# Predictions of a model fitted to DFT for real and hypothetical materials (not first-principles results)

formula  symmetry  system  method  remark  result
CaMg4Zn3  Cmmm, no. 65  -  ML-r2SCAN  -  bulk modulus 44.6 GPa
CuAl3O6  Pna21  O vacancy  ML-DD-RSH-CAM  further charges may be stable  transition level above valence band (+1/0) 2.29 eV
BaSr3Ge2  P21/m, no. 11  (10-2) slab, from the bulk band edges  ML-r2SCAN  -  ionization energy 2.28 eV
junction between GaAs and GaAs0.875P0.125, pseudomorphic on In0.0625Al0.9375P(001)  -  -  ML-HSE06 + SOC  this method failed a lab check  hole barrier from the first layer into the second 0.08 eV
La2Hf2Zr3  C2/m, no. 12  -  ML-r2SCAN  -  plasma frequency 2.94 eV
BaCa2Be2Cd4P6  C2/c  interstitial Ba  ML-HSE06  further charges may be stable  transition level above valence band (+1/0) 1.39 eV
Ca2PaNpO8  P21/m  at 300 K  ML-r2SCAN  -  isotopically pure lattice thermal conductivity 3.7 W/(m K)
Ti2OSe2  Pnma, no. 62  (120) slab  ML-r2SCAN  -  adsorption energy of H by r2SCAN -0.40 eV
Na2MgSi4O10  P-1, no. 2  -  ML-r2SCAN  -  electron effective mass 0.49 electron masses
melt-quenched amorphous P73Ge16Se11  -  -  ML-r2SCAN+rVV10  a learned potential made the glass  Young's modulus 35.5 GPa
Ge/Si0.65625Ge0.34375 on GaAs(001)  -  -  ML-HSE06 + SOC  this method failed a lab check  electron barrier from the first layer into the second -0.42 eV
monolayer ZrNCl contacted by ZrC(100)  -  -  ML-r2SCAN+rVV10 with HSE06 band edges  this method failed a lab check  electron barrier 0.05 eV
Ca2B2F5  Pbam, no. 55  -  ML-r2SCAN, with HSE06's ε∞  -  static dielectric constant 5.84
ScNbC2  R-3m, no. 166  -  ML-r2SCAN  -  predicted band gap 0.00 eV
amorphous Co49Mg36Ta15 oxide  -  -  ML-r2SCAN+rVV10  a learned potential made the glass  formation energy -2.45 eV/atom
K2PtSe2  Immm  (010) surface, from the bulk band edges  ML-HSE06  -  ionization energy 5.49 eV
yttrium(III) phosphate  I41/amd, no. 141  (100) slab  ML-r2SCAN  -  ionization energy 7.56 eV
MnVAs2O7  C2, no. 5  at T = 300 K  ML-r2SCAN+U  -  isotopically pure lattice thermal conductivity 2.08 W/(m K)
amorphous Ti87Mg13 oxide  -  -  ML-r2SCAN with HSE06's shift  a learned potential made the glass; this method failed a lab check  predicted Tauc gap 4.06 eV
Gd2Ru2In  Pm, no. 6  -  ML-r2SCAN  -  predicted band gap 0.00 eV
tristrontium phosphate  P21/c, no. 14  neutral strontium vacancy defect, under strontium-rich conditions  ML-r2SCAN  -  formation energy 10.49 eV
melt-quenched amorphous SnO2-ZnO-In2O3 (36.9 mol% ZnO and 11.7 mol% In2O3, balance SnO2)  -  -  ML-r2SCAN with HSE06's shift  a learned potential made the glass; this method failed a lab check  predicted Tauc gap 2.12 eV
Y4FeGa3  Pmm2, no. 25  -  ML-r2SCAN  -  bulk modulus 66 GPa
Ti2Au3  Immm  -  ML-r2SCAN  -  phonon-limited resistivity at 300 K 41.4 μΩ cm
CaMg3Ti2Pb2O12  P1, no. 1  (112) slab  ML-r2SCAN  -  surface energy 1.17 J/m²
monolayer WS2 on PdBi2  -  -  ML-r2SCAN+rVV10  -  unrelaxed work of separation 0.34 J/m²
Mg2Zr2IrPt  I4/mmm, no. 139  -  ML-r2SCAN  -  shear modulus 53 GPa
amorphous La68Al21Si11 oxide  -  -  ML-r2SCAN  a learned potential made the glass  predicted gap with tail states 4.09 eV
K2LaYTe4  P2/m, no. 10  -  ML-r2SCAN+rVV10  -  hole mass 0.68 m_e
C8H6N2O  P21/c, no. 14  H–N antisite pair, charge: 0  ML-r2SCAN+U  -  energy to exchange two nearby atoms 0.82 eV
Fr3CsTe2  P-4m2, no. 115  -  ML-r2SCAN+rVV10  -  electron effective mass 0.28 electron masses
Ca3Mo2O7  Cmc21, no. 36  neutral molybdenum vacancy defect, under molybdenum-rich conditions  ML-r2SCAN+U  -  formation energy 2.77 eV